Zr2Ga/ZnO (000-1) contact
functional: ML-DFT-r2SCAN
interface energy per unit area: -5.16 J m⁻²

YRh5/6H-SiC (0001) contact
functional: ML-DFT-r2SCAN
interface energy per unit area: -0.44 J m⁻²

V3Sn on ZnO(000-1)
functional: ML-DFT-r2SCAN
interface energy per unit area: -1.58 J m⁻²

TiIr/β-Ga2O3 (010) contact
functional: ML-DFT-r2SCAN
interface energy per unit area: -1.14 J m⁻²

Mo2N/AlAs (001) contact
functional: ML-DFT-r2SCAN
interface energy per unit area: 1.12 J m⁻²

YZn/BP (001) contact
functional: ML-DFT-r2SCAN
interface energy per unit area: -0.15 J m⁻²

NbPd3/InGaAs2 (001) contact
functional: ML-DFT-r2SCAN
interface energy per unit area: 0.55 J m⁻²

CuGa2/CdTe (001) contact
functional: ML-DFT-r2SCAN
interface energy per unit area: 0.61 J m⁻²

PdCu/GaSb (110) contact
functional: ML-DFT-r2SCAN
interface energy per unit area: -0.28 J m⁻²

Ca5Au2/AlGaN2 (10-10) contact
functional: ML-DFT-r2SCAN
interface energy per unit area: 0.36 J m⁻²

TiAl3/Si (100) contact, with segregated Ti
functional: ML-DFT-r2SCAN
interface energy per unit area: 0.81 J m⁻²

PdH/Si (110) contact, with segregated Al
functional: ML-DFT-r2SCAN
interface energy per unit area: -1.09 J m⁻²

W5Si3/InAs (100) contact
functional: ML-DFT-r2SCAN
interface energy per unit area: 1.48 J m⁻²

Na on O-terminated diamond(001)
functional: ML-DFT-r2SCAN
interface energy per unit area: -3.38 J m⁻²

YPb2/AlN (10-10) contact
functional: ML-DFT-r2SCAN
interface energy per unit area: 1.27 J m⁻²

CoAs/Si (111) contact, with segregated Pt
functional: ML-DFT-r2SCAN
interface energy per unit area: 0.15 J m⁻²

ZrC/Ge (100) contact
functional: ML-DFT-r2SCAN
interface energy per unit area: 0.68 J m⁻²

Pd2B on BAs(001)
functional: ML-DFT-r2SCAN
interface energy per unit area: 0.73 J m⁻²

Os/AlGaAs2 (110) contact
functional: ML-DFT-r2SCAN
interface energy per unit area: 1.86 J m⁻²

HfRu on Si(110)
functional: ML-DFT-r2SCAN
interface energy per unit area: 0.88 J m⁻²

ScPd/GaN (000-1) contact
functional: ML-DFT-r2SCAN
interface energy per unit area: 0.48 J m⁻²

VNi3/Ge (100) contact
functional: ML-DFT-r2SCAN
interface energy per unit area: 0.74 J m⁻²

AuAl2/InAs (100) contact
functional: ML-DFT-r2SCAN
interface energy per unit area: 0.76 J m⁻²

BePd on GaP(001)
functional: ML-DFT-r2SCAN
interface energy per unit area: 0.98 J m⁻²